Estimates, from a fitted model

For each compound: ML-estimated shear modulus [GPa]; ML-estimated coefficient of linear thermal expansion [10⁻⁶/K]; ML-estimated mean atomic volume [Å^3]; ML-estimated thermal conductivity [W/m·K]
Na3Ca3InAs4 | 23.4 17.9 25.8 1.65
FeNaGe (iron sodium germanide) | 28.8 23.1 18.39 4.38
Gd10Te3 (gadolinium telluride) | 26.7 12.8 30.0 2.70
AlNi2B2 [Cmmm] | 100 10.7 9.24 34.0
Mo2NbO8Sb | 75 6.4 12.05 2.69
Fe2GeN | 70 14.6 11.00 10.4
Pd2.43Fe0.4512B0.0188Ca0.12Al1.98Si3O12 | 93 4.6 10.21 5.8
Ti18Al3H4C6N16 | 147 9.7 9.54 15.4